Learned estimates of DFT results for materials that may not exist (not simulated directly):

Crystal & Space group & System & Method & Heat of solution from its element [eV] \\
\hline
dysprosium & Im-3m & dilute limit of Si doping & ML-r2SCAN meta-GGA & -0.98 \\